1. Li8Ni7Ge6O28 (P21/c): ML-HSE06 predicted bandgap 2.05 eV
2. SrZr2N3 (Immm), (101) surface: ML-r²SCAN surface energy per unit area 1.29 J/m2
3. Al6Hg4Te13 (I-43m, #217): ML-r2SCAN+rVV10 predicted bandgap 1.32 eV
4. a-In0.8Zn0.15La0.05Ox: ML-r2SCAN+rVV10 (remark: a learned potential made the glass) mass density ρm 6.72 g cm⁻³
5. SnIn6Mg2 (Fmmm, #69): ML-r2SCAN+rVV10 predicted bandgap 0.00 eV
6. Mg32Bi15AsO72 (P3, #143): ML-HSE06 predicted bandgap 2.77 eV
7. CuAu(101) deposited on NiGe(011): ML-r2SCAN+rVV10 (remark: this method failed a lab check) interfacial work of separation 2.21 J/m2
8. Ti2Th2O3 (C2/m, #12), neutral O vacancy (V_O), under oxygen-rich conditions: ML-r²SCAN defect formation energy 6.18 eV